However they are worded, all statements below give machine-learned estimates of the named method's results, not calculations or measurements. Some random noise has been added.

In this work, the defect binding energy (pair and separate parts all uncharged, positive means bound) for the first-neighbour pair formed by Cd on the Hf sublattice and C substituting for O in polar orthorhombic HfO2 at the surrogate HSE06 level is 2.1 eV.
The surrogate HSE06 pair binding energy (energy of the isolated neutral defects minus that of the neutral pair) for one Sr atom in place of a host Ge atom immediately neighbouring an interstitial H atom in rutile GeO2 is 3.3 eV.
Modelling an extra Fe atom between lattice sites in the first coordination shell of a single Nb interstitial in bulk 2H-WS2 (remark: all defects neutral) with surrogate HSE06, one finds that the pairwise binding energy is 1.37 eV.
For the 1NN complex of a single Cu interstitial with Se substituting for Te in CdTe, the neutral binding energy (referenced to the two isolated neutral defects, positive if pairing is favoured) at the surrogate HSE06 level of theory is 0.22 eV.
Within the surrogate HSE06 approximation, the defect-pair binding energy for a single Co interstitial as a nearest neighbour of Au on the Si sublattice in hafnon, HfSiO4 (remark: all defects neutral) takes the value 5.96 eV.
Surrogate HSE06 binding energy for a single Mn interstitial and Si on the O sublattice side by side in quartz-type GeO2 (remark: all defects neutral): 3.37 eV.
Checked the surrogate HSE06 association energy (energy released on pairing, with all species neutral) for interstitial Cl paired with the Ru_i defect at nearest-neighbour distance in bulk 2H-WSe2 and got 1.5 eV.
The table lists the surrogate HSE06 binding energy (separated minus paired, all defects neutral) for C at a site normally held by Ga directly beside a vacancy on the Sb sublattice in zinc-blende GaSb as 0.57 eV.
The neutral-state binding energy that surrogate HSE06 assigns to an adsorbed Sc atom paired with an extra vanadium atom on the monolayer at nearest-neighbour distance in monolayer MoSe2 is about 0.4 eV.
